Neural-network predictions for materials that may not exist (not simulated directly)

We ran an ML model of a dielectric-dependent hybrid + SOC on the KTa$_{0.25}$Nb$_{0.75}$O$_3$/Sr$_{0.5}$Pb$_{0.5}$SnO$_3$ heterojunction (substrate: Ca$_{0.5}$Pb$_{0.5}$HfO$_3$(001)) (remark: this method failed a lab check) and found that its valence band offset of KTa$_{0.25}$Nb$_{0.75}$O$_3$ with respect to Sr$_{0.5}$Pb$_{0.5}$SnO$_3$ is -0.3 eV.